# Estimates from a network trained on simulations for known or invented materials

Crystal; Space group; Theory; Elastic shear modulus [GPa]
Mg4ScAlIr12O34; P1; ML-DFT-r2SCAN; 75
ScTi3Sn3As3Se15; P-1; ML-r2SCAN+D4; 16.1
HfThTi6O16; Cm; ML-DFT-r2SCAN; 63
Li5Zn4Ga6Ag2Rh; P2_1/m; ML-DFT-r2SCAN; 35.3
Zr2ZnB2; Cmmm; ML-DFT-r2SCAN; 122
Sc2Rh5Te; Pbam; ML-DFT-r2SCAN; 75
BaAl2ReTe6; R-3; ML-r2SCAN+U; 13.2
BaClF; Pnma; ML-DFT-r2SCAN; 19.7
PuH2CP2O6; C2/m; ML-DFT-r2SCAN; 32.0
YTi3IrN3; I41/amd; ML-DFT-r2SCAN; 122
Ba13Y2; P-1; ML-DFT-r2SCAN; 5.7
LaSc4S6; C2/m; ML-DFT-r2SCAN; 50